{"formula": "Ba2RhP", "sg": "R3m", "case": "(01-15) surface", "xc": "ML-r2SCAN+rVV10", "work function [eV]": 2.50}